Surrogate-model predictions

estimated HSE06 run on baddeleyite-type HfO2, K at an interstitial site adjacent to a single B atom replacing Hf (remark: shallow levels aren't counted) finished: depth of the -1/-2 level below the CBM = 0.62 eV